Estimates from a network trained on simulations (not first-principles results)

ML-r²SCAN+rVV10 predicts that NiAl(110) on Sc2Si2O7(110) (thortveitite structure) (remark: this method failed a lab check) has an interface separation energy of 0.74 J/m².
ML-r²SCAN+rVV10 gives TiN(001) on Mg-ended KMgF3(001) (cubic perovskite structure) (remark: this method failed a lab check) an interface separation energy of 0.72 J/m².